Properties predicted by machine learning for possibly hypothetical materials (not simulated directly).

Q: What does ML-r2SCAN+rVV10 give for NdSe (100)/SnNb2O6 (11-1), fit 2 (remark: this method failed a lab check)?
A: The work of separation is 1.3 J/m².